Estimates for ideal, clean interfaces

crystal & method & work of separation [J/m²] \\
\hline
Fd-3m LiGa(111) on I4/mmm NbPd3(001) & surrogate r2SCAN+rVV10 & 2.53 \\
Zr₂Ni(110) (I4/mcm) on a HoHg(110) (Pm3̄m) substrate & surrogate r2SCAN+rVV10 & 2.8 \\